{"compound": "Ta(110) contact on SnSe(010) [Cmcm]", "method": "ML-r2SCAN+rVV10 with HSE06 band edges", "remark": "this method failed a lab check", "electron barrier [eV]": 0.02}
{"compound": "Pt6Si5(001) contact on Ba3GeO(010)", "method": "ML-r2SCAN+rVV10 with HSE06 band edges", "remark": "this method failed a lab check", "electron barrier [eV]": 0.74}
{"compound": "Nb3Pt(100) contact on AlN(11-20)", "method": "ML-r2SCAN+rVV10 with HSE06 band edges", "remark": "this method failed a lab check", "electron barrier [eV]": 2.66}
{"compound": "Nb3Pt(111) contact on SiO2(100) [I-42d]", "method": "ML-r2SCAN+rVV10 with HSE06 band edges", "remark": "this method failed a lab check", "electron barrier [eV]": 2.78}
{"compound": "Na(110) contact on Mg2Sn(110)", "method": "ML-r2SCAN+rVV10 with HSE06 band edges", "remark": "this method failed a lab check", "electron barrier [eV]": 0.00}
{"compound": "Cd(0001) contact on InF3(0001)", "method": "ML-r2SCAN+rVV10 with HSE06 band edges", "remark": "this method failed a lab check", "electron barrier [eV]": 0.91}
{"compound": "YB12(111) contact on cubic LaAlO3(110)", "method": "ML-r2SCAN+rVV10 with HSE06 band edges", "remark": "this method failed a lab check", "electron barrier [eV]": 0.92}
{"compound": "Pd3Te2(010) contact on ScNbO4(110), fit 2", "method": "ML-r2SCAN+rVV10 with HSE06 band edges", "remark": "this method failed a lab check", "electron barrier [eV]": 1.68}
{"compound": "Mo2N(001) contact on BaS(100)", "method": "ML-r2SCAN+rVV10 with HSE06 band edges", "remark": "this method failed a lab check", "electron barrier [eV]": 0.27}
{"compound": "CrO2(110) contact on RuSb2(101)", "method": "ML-r2SCAN+rVV10 with HSE06 band edges", "remark": "this method failed a lab check", "electron barrier [eV]": 0.48}
{"compound": "Im-3m Cr(110) on P42/mnm SnO2(100)", "method": "ML-r2SCAN+rVV10 with HSE06 band edges", "remark": "this method failed a lab check", "electron barrier [eV]": -0.54}
{"compound": "LiPd(10-11) contact on InGaP2(100) [zincblende (110)]", "method": "ML-r2SCAN+rVV10 with HSE06 band edges", "remark": "this method failed a lab check", "electron barrier [eV]": 0.87}
{"compound": "Pmmn Ag3Sn(100) on F-43m GaAs(100), fit 2", "method": "ML-r2SCAN+rVV10 with HSE06 band edges", "remark": "this method failed a lab check", "electron barrier [eV]": 0.86}
{"compound": "FeCo(110) contact on NaHF2(01-12)", "method": "ML-r2SCAN+rVV10 with HSE06 band edges", "remark": "this method failed a lab check", "electron barrier [eV]": 3.16}
{"compound": "PrPt2(110) contact on AlInP2(112) [zincblende (110)]", "method": "ML-r2SCAN+rVV10 with HSE06 band edges", "remark": "this method failed a lab check; 4f levels left out", "electron barrier [eV]": 1.05}
{"compound": "Ti(0001) contact on CdTe(110)", "method": "ML-r2SCAN+rVV10 with HSE06 band edges", "remark": "this method failed a lab check", "electron barrier [eV]": -0.16}
{"compound": "Fm-3m CoSi2(111) on R-3m LiCoO2(0001)", "method": "ML-r2SCAN+rVV10 with HSE06 band edges", "remark": "this method failed a lab check", "electron barrier [eV]": 2.66}
{"compound": "ZrTe3(10-1) contact on BaSe3(100)", "method": "ML-r2SCAN+rVV10 with HSE06 band edges", "remark": "this method failed a lab check", "electron barrier [eV]": 0.72}
{"compound": "I4/mmm VNi3(001) on Fm-3m CaS(100)", "method": "ML-r2SCAN+rVV10 with HSE06 band edges", "remark": "this method failed a lab check", "electron barrier [eV]": 0.45}
{"compound": "Pt3Ge(112) contact on SiC(110) [F-43m]", "method": "ML-r2SCAN+rVV10 with HSE06 band edges", "remark": "this method failed a lab check", "electron barrier [eV]": 0.88}
{"compound": "Cu(100) contact on SiO2(101) [P41212]", "method": "ML-r2SCAN+rVV10 with HSE06 band edges", "remark": "this method failed a lab check", "electron barrier [eV]": 3.24}
{"compound": "LaMg3(110) contact on YCrO3(100)", "method": "ML-r2SCAN+rVV10 with HSE06 band edges", "remark": "this method failed a lab check", "electron barrier [eV]": 1.38}
{"compound": "ZrSi2(021) contact on c-BN(110)", "method": "ML-r2SCAN+rVV10 with HSE06 band edges", "remark": "this method failed a lab check", "electron barrier [eV]": 2.83}
{"compound": "Sr3SnO(111) contact on InSiTe3(0001)", "method": "ML-r2SCAN+rVV10 with HSE06 band edges", "remark": "this method failed a lab check", "electron barrier [eV]": 0.03}